Properties predicted by machine learning for possibly hypothetical materials (not simulated directly).

When As4Co3O16Zn3 in P21/c is calculated with ML-hybrid DFT (HSE06), the estimated electronic band gap is 3.61 eV.

We ran ML-hybrid DFT (HSE06) on Pr4Mn3In6Ga2O21 in Pc (remark: 4f levels left out) and found that its estimated electronic band gap is 2.11 eV.

When Co6N4 in P42/mnm is calculated with ML-hybrid DFT (HSE06), the estimated electronic band gap is 0.00 eV.

When MoNd2O6 in Cm is calculated with ML-hybrid DFT (HSE06) (remark: 4f levels left out), the estimated electronic band gap is 4.01 eV.

When Ga8BiAs7 in F-43m is calculated with ML-hybrid DFT (HSE06), the estimated electronic band gap is 0.49 eV.

When Br5CoK2 in Pmmm is calculated with ML-hybrid DFT (HSE06), the estimated electronic band gap is 1.15 eV.

We ran ML-GW (G₀W₀@r²SCAN) on HfNF in I41md and found that its estimated electronic band gap is 4.17 eV.

We ran ML-hybrid DFT (HSE06) on MnTe2Rh2SeS in P4/mmm and found that its estimated electronic band gap is 0.03 eV.